compound & symmetry & case & theory & remark & result \\
\hline
a-La2O3–HfO2 (34.2 mol% La2O3, 65.8 mol% HfO2) & - & - & ML-r²SCAN & a learned potential made the glass & static dielectric constant 22 \\
Ga2CO5 & Pnma, #62 & - & ML-r²SCAN & - & electronic permittivity by r2SCAN 3.4 \\
Sr3Mg3Mn2AlIn6 & P-4m2 & - & ML-r²SCAN & - & plasma frequency 3.4 eV \\
MgZrPd2Sb2 & P21 & (102) surface & ML-r²SCAN & - & work function 4.0 eV \\
amorphous SiO2/HfO2 with an oxide layer of 50% Be and 50% Ga & - & - & ML-r²SCAN & a learned potential made the glass; this method failed a lab check; the HfO2 is largely crystalline & threshold shift 0.13 V \\
amorphous As87Ti9Ta4 oxide & - & - & ML-r²SCAN & a learned potential made the glass & formation energy -1.9 eV/atom \\
Cs6PbSe4 & P63mc & - & ML-r2SCAN+rVV10 & - & hole mass 5 m_e \\
GaSb0.125As0.875/Al0.125Ga0.875As0.75P0.25 heterojunction, strained to GaAs (001) & - & - & ML-HSE06 + spin-orbit coupling & this method failed a lab check & hole barrier from the first layer into the second 0.4 eV \\
amorphous Ga58Ti24Zr9Hf9 oxide & - & - & ML-r²SCAN & a learned potential made the glass & static dielectric constant 16 \\
a-SiO2–Al2O3–B2O3 (88.3 mol% SiO2, 10.1 mol% Al2O3, 1.7 mol% B2O3) & - & - & ML-r2SCAN+rVV10 & a learned potential made the glass & formation energy -3.0 eV/atom \\
strontium neodymium oxide SrNd2O4 & C2/c, #15 & Nd antisite on the Sr site (Nd_{Sr}), in the growth regime where the defect forms most readily & ML-r2SCAN with HSE06 band edges & further charges may be stable & formation energy with Fermi level in mid gap -1.6 eV \\
a-Si14As32Te42S12 (at.%) & - & - & ML-r2SCAN+D3 & a learned potential made the glass & formation energy 0.0 eV/atom \\